{"compound": "tetragonal Mn2GeNiN", "space_group": "P4/mmm", "method": "ML-DFT (r2SCAN)", "ħω of the lowest plasmon [eV]": 16.3}
{"compound": "CrOF3", "space_group": "P41", "method": "ML-r²SCAN+U", "Curie–Weiss temperature [K]": 5}
{"compound": "SnAlSe", "space_group": "P4/nmm", "method": "ML-DFT (r2SCAN)", "real part of the dielectric function at 633 nm": 5.3}
{"compound": "La4Bi2S9", "space_group": "Pnma", "method": "ML-r²SCAN+rVV10 and r²SCAN", "electron-polaron mass m_pol [m_0]": 0.96}
{"compound": "monoclinic ordered Al0.7Ga0.3", "space_group": "C2/m", "method": "ML-DFT (r2SCAN)", "figure of merit ρ_0λ [×10⁻¹⁶ Ω m²]": 6.6}
{"compound": "CaRuSn2", "space_group": "Pnma", "method": "ML-DFT (r2SCAN)", "reflectivity for light of wavelength 650 nm [%]": 45.9}
{"compound": "monoclinic LaGa4AgIr", "space_group": "P21/m", "method": "ML-DFT (r2SCAN)", "theoretical density [g/cm3]": 8.82}
{"compound": "trigonal Ca3Zr2Zn3Fe2Ni3O2", "space_group": "P3m1", "method": "ML-DFT (r2SCAN)", "ν": 0.298}
{"compound": "triclinic Sr2CaBeTe4", "space_group": "P1", "system": "T = 300 K", "method": "ML-r²SCAN+rVV10", "lattice thermal conductivity along the c axis [W/(m K)]": 1.58}
{"compound": "orthorhombic Mg2Sr2Al", "space_group": "Immm", "method": "ML-DFT (r2SCAN)", "hyperbolic bandwidth [eV]": 0.000}
{"compound": "hexagonal Ag2Hg", "space_group": "P-62c", "method": "ML-DFT (r2SCAN)", "reflectivity for light of wavelength 550 nm [%]": 78.5}
{"compound": "orthorhombic Rb2PbO3", "space_group": "Cmcm", "method": "ML-DFT (r2SCAN)", "effective mass of holes in the c direction [m_0]": 2.74}
{"compound": "tetragonal BeGaInSe4", "space_group": "I-4", "method": "ML-DFT (r2SCAN)", "energy of the next conduction band above the lowest one [eV]": 0.91}
{"compound": "Ca3CdBr8", "space_group": "R-3m", "method": "ML-r²SCAN+rVV10", "in-plane (ab) hole effective mass [m_0]": 2.58}
{"compound": "PbNbS2", "space_group": "P63/mmc", "method": "ML-DFT (r2SCAN)", "reflectivity for light of wavelength 550 nm [%]": 38.8}
{"compound": "rhombohedral Li3Sc5O8", "space_group": "R-3m", "method": "ML-DFT (r2SCAN)", "elastic stiffness constant C44 [GPa]": 95.0}
{"compound": "trigonal Rb21Mn4Tl7O18", "space_group": "P-3", "method": "ML-r²SCAN+U", "energy offset of the next same-spin conduction band [eV]": 0.09}
{"compound": "orthorhombic ordered Mg0.5Cd0.5Te", "space_group": "Pmn21", "system": "tellurium-on-magnesium antisite", "method": "ML-hybrid DFT (HSE06)", "remark": "further charges may be stable", "donor ionization energy (1+/0) [eV]": 1.82}
{"compound": "monoclinic Y3NiRu3Si2", "space_group": "Cm", "method": "ML-DFT (r2SCAN)", "theoretical density [g/cm3]": 7.19}
{"compound": "tetragonal CeAlOs3", "space_group": "I4mm", "method": "ML-DFT (r2SCAN)", "absolute value of the spin polarization at E_F [%]": 6.5}
{"compound": "amorphous Ta65B29Ni6", "method": "ML-DFT (r2SCAN)", "remark": "a learned potential made the glass", "mean coordination number (MCN)": 11.7}
{"compound": "tetragonal Ca3Zr6Cu23Rh", "space_group": "P4/nmm", "method": "ML-DFT (r2SCAN)", "bulk resistivity times mean free path along the axis where the product is largest [×10⁻¹⁶ Ω m²]": 50}
{"compound": "orthorhombic SrAl5Zn15Ga6Ag7", "space_group": "Amm2", "method": "ML-DFT (r2SCAN)", "absorption cross section per unit volume of a small sphere in water from 700 to 1350 nm [μm²/μm³]": 2.15}
{"compound": "tetragonal K2CsNbSe4", "space_group": "I-42m", "method": "ML-r²SCAN+rVV10 shifted to the HSE06 gap", "n_o(589 nm)": 2.45}